Neural-network predictions for known or invented materials (not calculations).

ML-r2SCAN+rVV10 predicts that amorphous Ta–Hf–Zr–O–N (22.7 at.% Ta, 8.1 at.% Hf, 1.6 at.% Zr, 50.7 at.% O and 16.9 at.% N) (remark: a learned potential made the glass) has a Young's modulus of 133 GPa.
ML-r2SCAN+rVV10 gives amorphous Hf74Ge20Al6 oxynitride with 65% N (remark: a learned potential made the glass) a Young's modulus of 159 GPa.
ML-r2SCAN+rVV10 predicts that amorphous LaNiH (atomic ratio La:Ni:H = 57:13:30, 1.992 g/cm3) (remark: a learned potential made the glass) has a Young's modulus of 38 GPa.
ML-r2SCAN+rVV10 predicts that amorphous Si19.5P8.3Li8.3O63.9 (remark: a learned potential made the glass) has a Young's modulus of 58 GPa.
ML-r2SCAN+rVV10 predicts that amorphous Fe21Se79 (remark: a learned potential made the glass) has a Young's modulus of 18 GPa.
ML-r2SCAN+rVV10 predicts that amorphous Si25.1Ta7.1O67.8 (remark: a learned potential made the glass) has a Young's modulus of 67 GPa.
ML-r2SCAN+rVV10 gives amorphous Si94Te6 oxide (remark: a learned potential made the glass) a Young's modulus of 65 GPa.
ML-r2SCAN+rVV10 predicts that amorphous Ta63Ti25Pb12 oxide (remark: a learned potential made the glass) has a Young's modulus of 84 GPa.